Predictions of a model fitted to DFT (not first-principles results).

We ran an ML model of a dielectric-dependent hybrid + spin-orbit coupling on BaHf0.5Sn0.5O3/Ba0.5Sr0.5HfO3 on Ca0.5Pb0.5HfO3(001) (remark: this method failed a lab check) and found that its conduction band offset (second layer relative to the first layer) is -0.7 eV.

When tin dichloride (SnCl2) (#12) is calculated with ML-r2SCAN+rVV10, the electron effective mass is 0.6 m_0.